# Estimates from a network trained on simulations for known or invented materials

Calculations on Mg on Cu's site in Cu2ZnSiSe4 (Pmn21) with ML-r2SCAN with HSE06 band edges (remark: further charges may be stable) yield a transition level ε(+1/0) measured down from the CBM of 0.00 eV.
With ML-DD-RSH-CAM, we obtain for Co on B's site in K3BAs2 (C2/c) (remark: further charges may be stable) a transition level ε(+1/0) measured down from the CBM of 2.29 eV.
With ML-DFT-HSE06, we obtain for a silver-on-copper substitution in Cu₂Al₂Te₃Se (C2) (remark: further charges may be stable) a transition level ε(+1/0) measured down from the CBM of 2.12 eV.
Calculations on oxygen on the nitrogen site in ZnIn₃ON₃ (P1) with ML-r2SCAN with HSE06 band edges (remark: further charges may be stable) yield a transition level ε(+1/0) measured down from the CBM of 0.00 eV.
Calculations on V on Hf's site in Lu4Hf3O12 (P-1) with ML-DFT-HSE06 (remark: further charges may be stable) yield a transition level ε(+1/0) measured down from the CBM of 3.87 eV.
With ML-DFT-HSE06, we obtain for an oxygen-on-fluorine substitution in SrNiF₆ (R3̄m) (remark: further charges may be stable) a transition level ε(+1/0) measured down from the CBM of 2.85 eV.
Calculations on a tantalum-on-zirconium substitution in zircon-type ZrSiO₄ with ML-DFT-HSE06 (remark: further charges may be stable) yield a transition level ε(+1/0) measured down from the CBM of 1.62 eV.
Calculations on an antimony-on-tin substitution in Hg₂ZnSnTe₃S (Cm) with ML-r2SCAN+rVV10 with HSE06 band edges (remark: further charges may be stable) yield a transition level ε(+1/0) measured down from the CBM of 0.01 eV.